# Neural-network predictions for materials that may not exist (not calculations)

## KGe3TaO9 (space group P-6c2), neutral germanium-site vacancy (V_Ge), germanium chemical potential at its upper limit
ML-DFT (r2SCAN) results
formation enthalpy: 9.22 eV

## Y2ScCu9Te3S6 (space group P1), neutral tellurium-site vacancy (V_Te), tellurium chemical potential at its upper limit
ML-hybrid DFT (HSE06) results
formation enthalpy: 2.64 eV

## CrSbTe3 (space group Pnma), neutral antimony-site vacancy (V_Sb), antimony chemical potential at its upper limit
ML-r²SCAN+rVV10 results
formation enthalpy: 1.26 eV

## Sr2Pt3Ge5 (strontium platinum germanide) (space group Ibam), neutral germanium-site vacancy (V_Ge), germanium chemical potential at its upper limit
ML-DFT (r2SCAN) results
formation enthalpy: 1.09 eV

## La3RhZn2 (space group Cmmm), neutral Zn vacancy, Zn-rich
ML-DFT (r2SCAN) results
formation enthalpy: 0.85 eV

## Ca3LaPt8 (space group R3m), neutral Pt vacancy, Pt-rich
ML-DFT (r2SCAN) results
formation enthalpy: 1.98 eV

## AgBe2GaTe4 (silver beryllium gallium telluride) (space group I-42m), neutral tellurium-site vacancy (V_Te), tellurium chemical potential at its upper limit
ML-r²SCAN+rVV10 results
formation enthalpy: 2.53 eV

## ordered Sn0.75Ge0.25Te0.5Se0.5 (space group P-1), neutral tin-site vacancy (V_Sn), tin chemical potential at its upper limit
ML-r²SCAN+rVV10 results
formation enthalpy: 0.67 eV